1. Ac2MnIrO8 (P-1, No. 2): ML-HSE06 hybrid DFT estimated band gap 1.2 eV
2. GaAg3BRhO6 (P-1, No. 2): ML-r2SCAN meta-GGA formation energy -1.2 eV/atom
3. (001) MgPdPt surface (Pnma, No. 62): an ML model of the study of adsorption in HSE06+D4 (starting from r²SCAN's structures) adsorption energy of S by HSE06+D4 -1.7 eV
4. TiTa2Au (P4mm, No. 99): ML-r2SCAN meta-GGA plasma frequency 4.6 eV
5. Pt3Si(10-1)/CoAsS(010): ML-r²SCAN+rVV10 with HSE06 band edges (remark: this method failed a lab check) electron barrier 0.8 eV
6. (110) Ca2RuIn surface (Pmm2, No. 25): ML-DFT-LDA work function 3.2 eV
7. KHfS2F (P21/m, No. 11): ML-r2SCAN meta-GGA hole mass 0.9 m_e
8. Fe5Si3 on 3C-SiC(001): ML-r²SCAN with HSE06 band edges (remark: this method failed a lab check) electron barrier 0.4 eV
9. (112) Na2Cr2SnS6 surface (C2/m, No. 12): ML-r2SCAN meta-GGA ionization potential 5.4 eV
10. ZnH18C15N4O11 (P212121, No. 19), Pd replacing C (PdC): ML-HSE06 hybrid DFT (remark: further charges may be stable) transition level above valence band (0/-1) 2.6 eV
11. interface of Na0.5K0.5NbO3 with AgSbO3 on a (001) CaZr0.75Ti0.25O3 substrate: an ML model of a dielectric-dependent hybrid + SOC (remark: this method failed a lab check) electron barrier from the first layer into the second -1.4 eV
12. Tl2Hg2Bi2Pd3S8 (P21/c), (100) surface: ML-r2SCAN meta-GGA ionization potential 5.0 eV
13. NaCl(100)/rhombohedral LaAlO3(11-20) heterointerface: ML-r²SCAN+rVV10 with HSE06 band edges valence offset (film less substrate) -0.7 eV
14. amorphous HfO2–crystalline NbAlN2 interface, with 2 O/nm² at the interface: ML-r2SCAN meta-GGA (remark: a learned potential made the glass; this method failed a lab check) effective work function 3.8 eV
15. MnPt(110)/cubic CdS(100): ML-r²SCAN+rVV10 with HSE06 band edges (remark: this method failed a lab check) electron barrier 0.6 eV
16. BaO(001) (rock salt structure) covered by Hf(0001): ML-r²SCAN+rVV10 (remark: this method failed a lab check) work of separation 1.4 J/m²
17. AgB2AsSe2 (I-4m2, No. 119), As vacancy (VAs), in the growth that favours it most: ML-r²SCAN+rVV10 with HSE06 band edges (remark: further charges may be stable) formation energy with Fermi level in mid gap 2.7 eV
18. amorphous La2O3-SrO-SiO2 (30.7 mol% La2O3 and 15.7 mol% SiO2, balance SrO): an ML model of a learned potential density 5.0 g/cm³
19. Na(NO3)2 (C2/c, No. 15): ML-r2SCAN meta-GGA formation energy -0.6 eV/atom
20. Ti2Nb5Al3O15 (P-1): ML-r2SCAN meta-GGA electronic permittivity 7.6
21. InGa3Sb4 (I-43m), Sb vacancy, in the growth that favours it most: ML-r²SCAN+rVV10 with HSE06 band edges (remark: further charges may be stable) formation energy with Fermi level in mid gap 2.3 eV
22. ZrCu2Ga (Fm-3m, No. 225): ML-r2SCAN meta-GGA plasma frequency 5.5 eV
23. amorphous S59Zn24Sb17: ML-r²SCAN+rVV10 (remark: a learned potential made the glass) formation energy -0.4 eV/atom
24. amorphous Co47Sn33Al20 oxide: ML-r²SCAN+rVV10 (remark: a learned potential made the glass) formation energy -2.1 eV/atom